Task: estimate the ML-r2SCAN result for the Sc-Zn-Ru-Os compound Sc3Zn2RuOs6 (P-3m1, trigonal).
Answer: electron-phonon resistivity at 300 K 37.9 μΩ·cm

Task: estimate the ML-r2SCAN result for the Al-Co-Cu-Pt compound Al2CoCuPt3 (Fm-3m, cubic).
Answer: electron-phonon resistivity at 300 K 11.4 μΩ·cm